Estimated by a model fitted to DFT

Crystal; Case; Functional; Result
orthorhombic Si2N2O; diffusion of interstitial vanadium, q = +3; ML-HSE06; migration barrier 0.87 eV
bulk hexagonal BN; K_B substitution beside iron replacing a boron atom; ML-predicted HSE06; binding energy with the Fermi level at the valence band's top 0.62 eV